A fitted model's guesses for materials that may not exist

Compound	Symmetry	Functional	Surface energy [J/m²]
Th2Cr(0 0 1) surface	I4/mcm, No. 140	ML-r²SCAN	1.23